| Formula | Symmetry | Theory | Result |
|---|---|---|---|
| CsIF6 | R-3 | ML-r2SCAN | electron density-of-states effective mass 7 mₑ |
| La2NiAg | P21/m | ML-r2SCAN | cohesive energy with SOC 4.0 eV atom⁻¹ |
| AgAsTeO6 | P312 | ML-r2SCAN | C33 85 GPa |
| Y6CoZn2 | P-62m | ML-r2SCAN | spin polarization of the current 7 % |